Estimates only: a machine-learned model predicted what each named method would give, and no value below is a calculation or measurement. Some random noise has been added.

The energy of segregation (dopant at the optimal interface site minus dopant in the semiconductor) obtained with ML-r²SCAN for the Na interstitial at the interface of Ge(111) with an overlayer of YIn₃ (relaxed from COD 1539399) (remark: an idealized interface) is about -0.34 eV.
For the interface segregation energy of C substituting for Ge at the Ge(001) face beneath a layer of GdSi (remark: an idealized interface), ML-r²SCAN yields -2.18 eV.
[ML-r²SCAN] The best-site segregation energy (interface minus semiconductor interior) for a single Ga atom replacing Ge at the interface between V₅Si₃ and Ge(001) (remark: an idealized interface) is about -0.6 eV.
Entry for the Ga_Si substitutional defect at the boundary between Si₃Ge(001) and a film of amorphous Al₂O₃ (remark: an idealized interface; a learned potential made the glass): ML-r²SCAN interfacial segregation energy = 0.1 eV.
The dopant segregation energy (positive if the dopant prefers the semiconductor interior to every interface site) obtained with ML-r²SCAN for B on a host lattice site at the interface of Cd (hcp) on Si(001) (remark: an idealized interface) is about 0.1 eV.
For a system consisting of the La₃Sn₇/Ge(001) heterointerface hosting Al at an interstitial site (remark: an idealized interface), the ML-r²SCAN segregation energy per atom (most stable interface position minus a position inside the semiconductor) is -2.2 eV.
[ML-r²SCAN] The segregation energy (dopant energy at the best interface site minus that inside the semiconductor) for one Ti atom in an interstitial position at the HfGe/Si(001) interface (remark: an idealized interface) is -3.5 eV.
Here the energy of segregation (dopant at the optimal interface site minus dopant in the semiconductor) for a substitutional N atom where V₃Si meets Si(110) (remark: an idealized interface) is given by ML-r²SCAN as about -1.3 eV.
For the segregation energy (energy change on moving the dopant from inside the semiconductor to its most stable interface site) of Au at an interstitial site at an interface site in the amorphous Ta₀.₇Ga₀.₃O₂.₂/Si(001) stack (remark: an idealized interface; a learned potential made the glass), ML-r²SCAN yields -1.1 eV.
In this work, the segregation energy (final minus initial energy as the dopant leaves the semiconductor interior for the best interface site) for an extra B atom between lattice sites at the buried interface of WB₂-covered Si(111) (remark: an idealized interface) at the ML-r²SCAN level is -4.3 eV.
ML-r²SCAN puts the bulk-to-interface transfer energy (dopant energy at the best interface site minus that in the semiconductor) for one Hf atom in an interstitial position at the interface between ZrVSi and SiGe(110) (remark: an idealized interface) at -2.9 eV.
According to ML-r²SCAN, the segregation energy per dopant atom for a substitutional Ga atom located at the SiGe(001)/Ti₂AlC boundary (remark: an idealized interface) equals -0.9 eV.
Going by ML-r²SCAN, the bulk-to-interface segregation energy for a substitutional Sb atom at the Ta₂AlC/Si(001) interface (remark: an idealized interface) should be -0.30 eV.
For Cr at an interstitial site in the interfacial region of Ti₃Rh₅/Si(110) (remark: an idealized interface), the bulk-to-interface segregation energy at the ML-r²SCAN level of theory is about -1.8 eV.
